Approximate values: calculated results with some random noise added.

The predicted activation energy of diffusion for migration of the Re_Ir–Vac_Ir pair in Ir, using approximate DFT (r2SCAN), is 5.14 eV.
The table lists the approximate DFT (r2SCAN) activation energy of diffusion for migration of the Mn_Ag–Vac_Ag pair in Ag as about 1.3 eV.
For the activation energy of diffusion of migration of the Mo_Cu–Vac_Cu pair in Cu, approximate DFT (r2SCAN) yields 2.08 eV.
For migration of the Cu_Mo–Vac_Mo pair in Mo, approximate DFT (r2SCAN) gives the activation energy of diffusion as 4.35 eV.
Modelling Sn migration by the vacancy mechanism in Al (Fm-3m, fcc, on Al's site, paired with a vacancy of Al) with approximate DFT (r2SCAN), one finds that the activation energy of diffusion is 1.71 eV.
For migration of the Nb_Ni–Vac_Ni pair in Ni, the activation energy of diffusion at the approximate DFT (r2SCAN) level of theory is about 2.38 eV.
Based on approximate DFT (r2SCAN), the activation energy of diffusion for migration of the W_Ta–Vac_Ta pair in bcc Ta is estimated at 4.34 eV.
With exchange and correlation described by approximate DFT (r2SCAN), the activation energy of diffusion for migration of the Mo_Ti–Vac_Ti pair in hcp Ti is 2.71 eV.
With exchange and correlation described by approximate DFT (r2SCAN), the activation energy of diffusion for vanadium migration by the vacancy mechanism in W (Im-3m, bcc, on W's site, paired with a vacancy of W) is about 6.0 eV.
We report the approximate DFT (r2SCAN) activation energy of diffusion for migration of the Ag_Ta–Vac_Ta pair in bcc Ta as 3.68 eV.
Property: activation energy of diffusion; system: migration of the Pd_Ru–Vac_Ru pair in Ru; approximate DFT (r2SCAN) value: about 4.9 eV.
Applied to migration of the Ge_Rh–Vac_Rh pair in Rh, approximate DFT (r2SCAN) gives the activation energy of diffusion as about 3.0 eV.
Turning to Al migration by the vacancy mechanism in Cu (Fm-3m, fcc, on Cu's site, paired with a vacancy of Cu), the approximate DFT (r2SCAN) activation energy of diffusion amounts to 1.78 eV.
Approximate DFT (r2SCAN) activation energy of diffusion for migration of the Zr_Ru–Vac_Ru pair in Ru: 5.63 eV.
Within approximate DFT (r2SCAN), the activation energy of diffusion for migration of the Mo_Ag–Vac_Ag pair in Ag comes to about 1.6 eV.
According to approximate DFT (r2SCAN), the activation energy of diffusion for Nb migration by the vacancy mechanism in W (Im-3m, bcc, on W's site, paired with a vacancy of W) equals 5.47 eV.
Within the approximate DFT (r2SCAN) approximation, the activation energy of diffusion for migration of the Zr_W–Vac_W pair in W takes the value about 5.4 eV.
